Machine-learning estimates for real and hypothetical materials (not simulated directly):

Q: What does ML-DFT (r2SCAN) give for LiSn$_2$F$_9$ (space group P$\bar{3}$c1, #165)?
A: The r2SCAN electronic dielectric constant is 2.15.